Predictions of a model fitted to DFT for known or invented materials (not simulated directly):

Sb$_{6}$I$_{4}$Cl$_{2}$CuN$_{2}$ [P2$_{1}$/c] | ML-HSE06 | estimated band gap: 1.30 eV
K$_{2}$MnScPo$_{4}$ [P2/m] | ML-HSE06 | estimated band gap: 0.00 eV
BaInNb$_{2}$N$_{5}$ [Pna2$_{1}$] | ML-HSE06 | estimated band gap: 3.11 eV
La$_{2}$PdAsFe$_{5}$ [Cmc2$_{1}$] | ML-HSE06 | estimated band gap: 0.00 eV
Zn8TeSe7 [P-4m2] | ML-HSE06 | estimated band gap: 2.11 eV
SrSiTeF$_{10}$ [C2/c] | ML-HSE06+D3 | estimated band gap: 7.14 eV
Na2CaP4O12 [P4/nbm] | ML-HSE06 | estimated band gap: 7.46 eV
Rb$_{2}$MgGeS$_{4}$ [Pca2$_{1}$] | ML-HSE06 | estimated band gap: 3.88 eV
Y(IO$_{3}$)$_{3}$ [P2$_{1}$/c] | ML-HSE06 | estimated band gap: 5.07 eV
NaZr$_{4}$Ag$_{7}$H$_{24}$ [P$\bar{1}$] | ML-HSE06 | estimated band gap: 2.16 eV
GaY$_{2}$N$_{3}$ [Cmc2$_{1}$] | ML-DD-RSH-CAM with spin-orbit coupling | estimated band gap: 3.03 eV
SrY$_{2}$Te$_{4}$ [Pnma] | ML-HSE06 | estimated band gap: 1.44 eV